Machine-learning estimates for real and hypothetical materials (not first-principles results).

crystal  space group  theory  plasmonic quality −ε1/ε2 at 633 nm
orthorhombic Ca2Mg3Ir6Pd24  Cmcm  ML-r²SCAN  0.59
tetragonal Sr2Co4InZn3  P-4m2  ML-r²SCAN  0.38
trigonal PaRe4Sn4HBr3  P3m1  ML-r²SCAN+rVV10  0.01
tetragonal Zr10Ga11AgPd3  P4/mmm  ML-r²SCAN  0.02
tetragonal TaIr3Pd2  P4mm  ML-r²SCAN  0.24
tetragonal Ag2ZrGa  I4/mmm  ML-r²SCAN  0.06
Rh2FeCo2  Cmmm  ML-r²SCAN  0.26
orthorhombic SrIrAl4  Cmcm  ML-r²SCAN  0.46